Predictions of a model fitted to DFT for known or invented materials (not simulated directly).

compound  symmetry  case  theory  remark  result
orthorhombic Au4 Ga2 La2 Ni1 Zn1  Amm2  -  ML-optB86b-vdW  -  ΔH<sub>f</sub> -0.60 eV/atom
amorphous Ge<sub>0.7</sub>Mg<sub>0.3</sub>O<sub>x</sub>  -  -  an ML model of a learned potential  -  density 3.44 g/cm3
Cu3VS4  P-43m  neutral S vacancy, S-rich  ML-DFT-r2SCAN  -  formation energy E<sub>f</sub> 3.78 eV
hexagonal Ag3 Al4 Li3 Si2(0001) surface  P-62m  -  ML-DFT-r2SCAN  -  work function φ 3.27 eV
cubic aluminum  Fd-3m  Al interstitial migration, path: the easiest  ML-r2SCAN on a learned potential's paths  -  migration energy 0.11 eV
monoclinic Al7 Nb1 Pd5 Zn3  P2<sub>1</sub>/m  -  ML-DFT-r2SCAN  -  plasma frequency 4.00 eV
Mg2Nb3Co4Pt3  Cmmm  -  ML-DFT-r2SCAN  -  ΔH<sub>f</sub> -0.38 eV/atom
cubic Co1 Rh7  Im-3m  -  ML-r2SCAN, quasi-harmonic to first order  -  r²SCAN orientation-averaged coefficient of linear thermal expansion at 300 K 8.9 10⁻⁶/K
InGaN2  Pmc21  Mg on In's site  ML-r2SCAN with HSE06 band edges  further charges may be stable  (-/0) thermodynamic transition level above the valence band edge 0.09 eV
Rh (001)/LiF (110) (rock salt structure) interface  -  -  ML-r2SCAN+rVV10 with HSE06 band edges  -  φ<sub>Bn</sub> 6.23 eV
cubic ordered Cd<sub>0.25</sub>Zn<sub>0.75</sub>O  P-43m  -  ML-DFT-r2SCAN  -  ε<sub>∞</sub> 5.03
MoSi<sub>2</sub> (110) contact to ML antimonene  -  -  ML-r2SCAN+rVV10  -  W<sub>ad</sub> (unrelaxed) 1.38 J/m2